Predictions of a model fitted to DFT for known or invented materials

When Sc₆MoO₁₂ [#148] is calculated with ML-r²SCAN, the mh* (∥ c) is 3.2 m_0.
We ran ML-r²SCAN+rVV10 on Cs₃AcO₃ [#74] and found that its mh* (∥ c) is 2.54 m_0.
When TaGaO₄ [#82] is calculated with ML-r²SCAN, the mh* (∥ c) is 7.2 m_0.
We ran ML-r²SCAN+rVV10 on SrPbO₂ [#14] and found that its mh* (∥ c) is 1.00 m_0.
We ran ML-r²SCAN+rVV10 on Ba₂CdS₃ [#62] and found that its mh* (∥ c) is 1.75 m_0.
We ran ML-r²SCAN on Rb₂Ca₂La₃BiO₁₀ [#166] and found that its mh* (∥ c) is 10.5 m_0.
When NaBiGeSe₃ [#156] is calculated with ML-r²SCAN+rVV10, the mh* (∥ c) is 1.56 m_0.
We ran ML-r²SCAN on CdAlRhO4 [P4122] and found that its mh* (∥ c) is 5.1 m_0.
When Sr₃Ca₃Bi₄Se₆S₆ [#1] is calculated with ML-r²SCAN+rVV10, the mh* (∥ c) is 0.74 m_0.
When IrCuCr₂O₈ [#119] is calculated with ML-r²SCAN+U, the mh* (∥ c) is 3.3 m_0.
When SrSn2O5 [P-4n2] is calculated with ML-r²SCAN, the mh* (∥ c) is 5.8 m_0.
We ran ML-r²SCAN on BeGa2Co21B7S46 [Cmc21] and found that its mh* (∥ c) is 3.9 m_0.
We ran ML-r²SCAN on NdB3O6 [C2/c] and found that its mh* (∥ c) is 1.63 m_0.
When rubidium bromate [#160] is calculated with ML-r²SCAN, the mh* (∥ c) is 1.25 m_0.
When La₂TePdO₆ [#148] is calculated with ML-r²SCAN+U, the mh* (∥ c) is 1.78 m_0.
When BiScCF₂ [#156] is calculated with ML-r²SCAN, the mh* (∥ c) is 4.1 m_0.
When ZnCuP₂O₇ [#14] is calculated with ML-r²SCAN+U, the mh* (∥ c) is 8.4 m_0.
We ran ML-r²SCAN on SrPr₂PtO₇ [#38] and found that its mh* (∥ c) is 8.5 m_0.
When Fr₂AgF₄ [#64] is calculated with ML-r²SCAN, the mh* (∥ c) is 0.84 m_0.
When Rb₇Cd₃Br₁₃ [#140] is calculated with ML-r²SCAN+rVV10, the mh* (∥ c) is 8.0 m_0.
When Li2ZnNiF6 [R3] is calculated with ML-r²SCAN+U, the mh* (∥ c) is 10.5 m_0.
We ran ML-r²SCAN+rVV10 on Mn₈H₆CdBr₂P₄ [#63] and found that its mh* (∥ c) is 2.76 m_0.
We ran ML-r²SCAN+rVV10 on Cs2KCuF4 [P63/m] and found that its mh* (∥ c) is 19.0 m_0.
When Ca₃InYO₆ [#194] is calculated with ML-r²SCAN, the mh* (∥ c) is 2.59 m_0.